Rough figures, taken from calculations and perturbed at random.

Approximate r²SCAN transition level above valence band (+2/+1) for interstitial Cu in monoclinic HfO2 (P21/c): 2.09 eV.
Modelling the Li interstitial at the interface between Ge and the Si(111) substrate (1.95×10¹⁴ per cm²) with approximate HSE, one finds that the segregation energy (from the interior of Ge) is -0.07 eV.
The approximate HSE06 + SOC result for the hole barrier from the first layer into the second of the InAs/CdSe interface (substrate: CdSe(110)) is 0.70 eV.
Applied to substitutional Sn on Si site 3 (3 Ti and 3 Si neighbors) in layer 1 of the a-Ti0.50Si0.50/Si interface (sample 23), approximate r2SCAN (VASP, relaxed) gives the segregation energy from the bulk as about -0.8 eV.
Going by approximate r²SCAN, the metastable transition level above valence band (+1/0) for a pair made of an arsenic-for-silicon substitution and a hafnium-for-silicon substitution in quartz (SiO2) (#154) should be about 3.5 eV.
This section concerns a vacant hafnium site in baddeleyite-type HfO2 (remark: v_Hf(+1) can rearrange into a lower defect; the host may rearrange around v_Hf(+1); a lower state of v_Hf(+1) may be missing; the host may rearrange around v_Hf(0)), whose transition level above valence band (+1/0) in approximate r²SCAN is 0.23 eV.
Our approximate HSE estimate of the binding energy (positive if they attract) (between neutral defects) for B on Si's site next to interstitial H in diamond cubic Si (Fd-3m) is 1.03 eV.
[approximate r²SCAN] The activation energy of diffusion for Va_Ru-mediated Zn_Ru diffusion in Ru is 4.49 eV.
Approximate r2SCAN+rVV10 with HSE06 band edges | a WSi2N4/SnSe2 van der Waals heterostructure (remark: unreliable, as it has next to no gap; this method failed a lab check: barrier for holes) | hole barrier from the lower sheet into the upper | -0.78 eV
Q: What is the approximate r²SCAN migration barrier (within the (0 0 1) plane) for beryllium hopping between interstitial positions in rhombohedral YOF (#166, q=+2)? A: about 1.4 eV.
In this work, the metastable transition level above valence band (+5/+4) for a pair made of a sulfur-for-oxygen substitution and lithium at an interstitial site in monoclinic Ga2O3 (remark: S_O–Li_i(+5) may not be converged) at the approximate HSE level is 2.23 eV.
The approximate r²SCAN functional places the segregation energy at the deepest site for the Pd host with Si solute at T = 400 K at about -2.06 eV.
We consider Ge on Si's site next to P on Si's site in beta-Si3N4 (P63/m), for which the approximate HSE binding energy (positive if they attract) (between neutral defects) is 0.07 eV.
If approximate r2SCAN (VASP, relaxed, spin orbit: False) is used for Sn substituting for Si on the film side of the interface between Si and amorphous Ti0.62Si0.38 (sample 2, site 8, coordinated by 8 Ti and 1 Si), the resulting shift of the electron barrier is about 0.06 eV.
The approximate r²SCAN result for the top of the highest hop in which the guest moves of Va_Ir-mediated Au_Ir diffusion in Ir is 1.5 eV.
For reference, the approximate r2SCAN+rVV10 with HSE06 band edges valence offset (film less substrate) for P63mc GaN(11-20) on Pnma LaInO3(110) is about 1.39 eV.
The approximate r2SCAN with HSE06 band edges data give the electron barrier for Bi on top of 6H-SiC (000-1) (remark: this method failed its lab check) as 2.2 eV.
